Estimates for ideal, clean interfaces

| Compound | Method | Remark | W_sep [J/m2] |
|---|---|---|---|
| bcc W(110) covered by orthorhombic Cu3Sn(100) | ML-estimated r2SCAN+rVV10 | - | 3.79 |
| trigonal La2O2S(0001) covered by hexagonal K3Bi(0001) | ML-estimated r2SCAN+rVV10 | - | 0.29 |
| tetragonal LaOBr(001) covered by hexagonal MoC(11-20) | ML-estimated r2SCAN+rVV10 | this method failed a lab check: work of separation | 0.49 |
| zircon-type HfSiO4(100) covered by tetragonal ScVO4(100) | ML-estimated r2SCAN+rVV10 | - | 2.09 |